formula	space group	case	method	remark	result
KNb3O8	Cmcm	W on Nb's site	ML-HSE06	further charges may be stable	donor level (+/0) above E_v 3.6 eV
Cs₃K₃Na₂Sc₂Hg₂F₁₈	P3̄m1, no. 164	-	ML-HSE06	-	predicted electronic band gap 5.5 eV
SrBiCoRuS₆	Pc, no. 7	-	ML-r2SCAN+U	-	electron effective mass 2.0 mₑ
Yb2Cd4Ge3Bi	P-4m2	-	ML-r²SCAN	-	bulk modulus 57 GPa
amorphous Si59Sr36Al5 oxide	-	-	ML-r²SCAN	a learned potential made the glass	energy of formation -3.1 eV atom⁻¹
ZrTe₂/GeSe monolayer	-	-	ML-r2SCAN+rVV10	-	unrelaxed interfacial cleavage energy 0.3 J m-2
AlGaAs₂ (110)–LaRh₃ interface	-	-	ML-r²SCAN	-	specific interface energy γ_i -0.3 J m-2
(010)-oriented BaMg₄Al₇Zn₃Pt₆ surface	Imm2, no. 44	-	ML-r²SCAN	-	E_vac − E_F 3.6 eV
bilayer AgC₄O₄F(H₂O)₂	-	-	ML-r2SCAN+rVV10	this method failed a lab check	work of separation 0.40 J m-2
(213̄0)-oriented ThZr₂Si₆ surface	P6/mmm, no. 191	-	ML-r²SCAN	-	E_vac − E_F 4.1 eV
cubic C (110)/NiB (010) interface	-	-	ML-r2SCAN+rVV10	this method failed a lab check	work of separation 3.4 J m-2
(100)-oriented Fe₂N surface	Pnnm, no. 58	-	ML-r²SCAN	-	E_vac − E_F 4.6 eV